Estimates, from a fitted model

Columns: ML-estimated Young's modulus [GPa]; ML-estimated average volume per atom [Å³/atom]; ML-estimated bulk modulus [GPa]
Ag2RbO17 is 22 15.1 15.7
FeTiV is 180 13.7 176
RbAs4IO6 is 41 19.1 25.5
Ta0.85Nb0.15O0.98 is 330 12.1 262
NiTa is 210 14.3 210
VSr5N5 is 90 18.5 77
Cr3.72Ge0.28O0.95 is 230 11.6 168
SnCoFe is 140 14.9 131
K2ZrN2 is 64 19.7 54
NiBTa is 400 11.0 275
ZrV3Os3Al6 is 260 14.7 187
Sc2LaP3 is 140 21 92
V0.19Ta0.81C is 507 10.7 331
Zn4InTe3 is 54 27 40.2
TiSrAs2O8 is 100 13.7 62
Ti0.88V0.12C (Fm-3m) is 460 10.3 248
Y5Si1.38Ge1.62 is 140 24 75
TiGa0.86Si1.14 is 210 15.1 123
Li2La3 (P42/mnm) is 25 33 24.3
CoTi6SiC4 is 320 11.6 188
CoSb6Pd is 100 24 86
HfTi0.97Sn0.03 is 120 20 103
CrRh is 290 13.3 203
Ti0.9Ni0.1C0.91 is 430 10.3 243
N0.95O0.05Ni0.967 is 220 9.1 197
Mo0.1Ta0.9 is 200 17.9 202
Pr0.94La0.06B5.87 (Pm-3m) is 270 10.2 170
Sc0.5Ta0.5Co2 is 230 13.2 195
Sc6Sn5 is 110 23 76
Sc0.05Hf0.95 is 130 23 106
Fe2TbSi2 (I4/mmm) is 190 15.4 128
SrMgSi is 79 25 46.0